Rough figures, taken from calculations and perturbed at random

monoclinic HfO2, nearest-neighbour configuration of N occupying one O site and N on the O sublattice
functional: approximate HSE06
binding energy (positive if they attract) (Fermi level at mid-gap): -0.29 eV

wurtzite GaN (P63mc), Be at a Ga site paired with In replacing a Ga atom
functional: approximate HSE06
binding energy of the neutral pair: 0.81 eV

4H-SiC, Ge_Si-V_C complex
functional: approximate HSE06
pair binding energy for a Fermi level at the conduction band's bottom: 0.71 eV

Hf0.5Zr0.5O2 in hafnia's polar orthorhombic form, with Hf and Zr in alternate (001) planes, W on the Hf site next to the Zr vacancy
functional: approximate HSE06
remark: v_Zr can rearrange into a lower defect; a level of W_Hf–v_Zr may be missing
energy gain upon W_Hf(0) + v_Zr(-4) → W_Hf–v_Zr(-4): 0.35 eV

monoclinic Ga2O3, first-neighbour pair formed by N occupying one O site and the Hf-on-Ga substitution
functional: approximate HSE06
pair binding energy for a Fermi level at the conduction band's bottom: 0.66 eV

diamond, H at an interstitial site adjacent to the C_i defect
functional: approximate HSE06
E_B (neutral): 4.7 eV